According to ML-r2SCAN meta-GGA, orthorhombic iron sulfide (Fe$_{2}$S$_{3}$) (space group Pna2$_{1}$, no. 33) has a maximum k_t² of 0.28 %.

At the ML-r2SCAN meta-GGA level, Al2SeTe2 (space group I41md) shows a maximum k_t² of 0.38 %.

According to ML-r2SCAN meta-GGA, tetragonal beryllium arsenide (BeAs$_{2}$) (space group I4$_{1}$22, no. 98) has a maximum k_t² of 0.00 %.

At the ML-r2SCAN meta-GGA level, orthorhombic gold oxide (Au$_{2}$O$_{3}$) (space group Pna2$_{1}$, no. 33) shows a maximum k_t² of 0.90 %.